NaSmP₂S₆ (P2₁/c) / ML-r2SCAN+rVV10, quasi-harmonic to first order / mean linear thermal expansion at 300 K by r2SCAN: 16.8 10⁻⁶/K
Y₄Co₇Si₆ (Im3̄m) / ML-r2SCAN, quasi-harmonic to first order / mean linear thermal expansion at 300 K by r2SCAN: 11.0 10⁻⁶/K